Neural-network predictions for materials that may not exist (not calculations)

ML-r2SCAN predicts that the HfO$_{2}$/LuRu interface (remark: a learned potential made the glass; this method failed a lab check) has a WF_eff of 3.48 eV.
ML-r2SCAN with hybrid band edges predicts that amorphous Sc0.8Ta0.2O1.24N0.31 on AlGaAs2 (remark: a learned potential made the glass; this method failed a lab check) has a conduction band lineup (Sc$_{0.8}$Ta$_{0.2}$O$_{1.24}$N$_{0.31}$ measured from AlGaAs$_{2}$) of 0.80 eV.
ML-r2SCAN+rVV10 predicts that the (11-20) surface of Ba$_{2}$AgZn (R3m) has an E$_{vac}$ − E$_{F}$ of 2.56 eV.
ML-r2SCAN predicts that SrCaOTe (P63mc) (remark: without LO-TO splitting) has a highest phonon wavenumber at q = 0 (without LO–TO splitting) of 444 cm^-1.
ML-HSE06 gives the H$_\text{i}$ defect in MgZrN$_{2}$ (I4$_{1}$/amd) (remark: further charges may be stable) an E(0/+1) - E$_{VBM}$ of 1.61 eV.
ML-r2SCAN+D4 gives the (012) surface of Al$_{2}$Tl$_{2}$Ni$_{8}$S$_{9}$ (Immm) an E$_{vac}$ − E$_{F}$ of 4.84 eV.
ML-r2SCAN predicts that Sm3Ga2 (I4/mcm) has a ΔE$_{f}$ of -0.62 eV atom⁻¹.
ML-r2SCAN with HSE06 band edges predicts that the S$_\text{Be}$ defect in MgBe$_{3}$Se$_{2}$S$_{2}$ (Cmme) (remark: further charges may be stable) has an acceptor ionization energy (−1/0) of 1.99 eV.
ML-r2SCAN predicts that the HfO$_{2}$/MoAl interface (remark: a learned potential made the glass; this method failed a lab check) has a WF_eff of 3.62 eV.
ML-r2SCAN+rVV10 predicts that the Cd (0001)/C49-type HfSi$_{2}$ (111) interface (remark: this method failed a lab check) has a separation work of 1.18 J m-2.
ML-HSE06 + spin-orbit coupling predicts that In0.5625Al0.4375As0.6875P0.3125/In0.1875Al0.3125Ga0.5As0.375Sb0.625 on GaSb(110) (remark: this method failed a lab check) has a valence band lineup (In$_{0.5625}$Al$_{0.4375}$As$_{0.6875}$P$_{0.3125}$ measured from In$_{0.1875}$Al$_{0.3125}$Ga$_{0.5}$As$_{0.375}$Sb$_{0.625}$) of -0.51 eV.
ML-HSE06 predicts that Al on Ge's site in Ag2GeTe2S (Cmc21) (remark: further charges may be stable) has an acceptor ionization energy (−1/0) of 0.07 eV.